Al2 Ge1 Se1(110) surface (I-42d, No. 122) / ML-DFT (r2SCAN) / energy of filled surface states above the top of the valence band 0.192 eV
magnesium metagermanate(100) surface (P2$_{1}$/c, No. 14) / ML-DFT (r2SCAN) / energy of filled surface states above the top of the valence band 0.295 eV
praseodymium oxyselenide(10-10) surface (P-3m1, No. 164) / ML-DFT (r2SCAN) / energy of filled surface states above the top of the valence band 0.208 eV
Mg1 Si1 Sr1(001) surface (Pnma, No. 62) / ML-DFT (r2SCAN) / energy of filled surface states above the top of the valence band 0.129 eV
B1 Ra3 S7 Sb1(001) surface (Pnma, No. 62) / ML-r2SCAN+rVV10 / energy of filled surface states above the top of the valence band 0.203 eV
Ga2 O9 Sc2 Y2(110) surface (Pbam, No. 55) / ML-r2SCAN+U / energy of filled surface states above the top of the valence band 0.60 eV
cobalt trifluoride(10-1) surface (C2/m, No. 12) / ML-DFT (r2SCAN) / energy of filled surface states above the top of the valence band 0.59 eV
B9 Na4 S9(001) surface (P-1, No. 2) / ML-DFT (r2SCAN) / energy of filled surface states above the top of the valence band 0.155 eV